| crystal | symmetry | system | method | remark | result |
|---|---|---|---|---|---|
| NbSi3Te2Se6 | No. 187 | - | ML-r2SCAN+rVV10 | without LO-TO splitting | highest zone-center phonon frequency 496 cm⁻¹ |
| amorphous 34.2Al2O3–17.5Y2O3–33.3SrO–15Ta2O5 (mol%) | - | - | ML-r2SCAN with HSE06's shift | a learned potential made the glass; this method failed a lab check | estimated Tauc gap 5.33 eV |
| cubic K2Te (111)/orthorhombic BaCu2Se2 (100) interface | - | - | ML-r2SCAN+rVV10 with HSE06 band edges | - | valence offset (film less substrate) -0.78 eV |
| amorphous Hf62Ti21In17 oxide | - | - | ML-r2SCAN+rVV10 | a learned potential made the glass | density 8.05 g/cm³ |
| Fe9CoSO10F13 | C2/c | at 300 K | ML-r2SCAN+U | - | isotopically pure lattice thermal conductivity 3.6 W/(m K) |
| junction between BiAl0.75Lu0.25O3 and KTa0.75Sb0.25O3 on Ba0.5Ca0.5HfO3(001) | - | - | an ML model of a dielectric-dependent hybrid + SOC | this method failed a lab check | electron barrier from the first layer into the second 0.31 eV |
| ScPSe | No. 71 | - | ML-DFT-r2SCAN | - | shear modulus 54 GPa |
| Tl (0001)/CaZrO3 (001) (orthorhombic perovskite type) interface | - | - | ML-r2SCAN+rVV10 | this method failed a lab check | work of separation 0.55 J/m² |
| KNaNb2Te4 | No. 164 | - | ML-DFT-r2SCAN | - | static dielectric constant 15.9 |
| Al6ZnSnSb3P5 | No. 115 | - | ML-DFT-r2SCAN | - | shear modulus 39.2 GPa |
| tetragonal WO3 (001)/orthorhombic SrCO3 (100) interface, fit 3 | - | - | ML-r2SCAN+rVV10 with HSE06 band edges | - | valence offset (film less substrate) -1.00 eV |
| K2Zr4O9 | No. 165 | - | ML-DFT-r2SCAN | - | formation energy -3.32 eV per atom |